Estimated by a model fitted to DFT

| Crystal | Case | Theory | Remark | Transition level below conduction band (-1/-2) [eV] |
|---|---|---|---|---|
| cubic diamond (C) | Ag_C-N_C complex | ML-HSE06 | shallow levels aren't counted | 1.72 |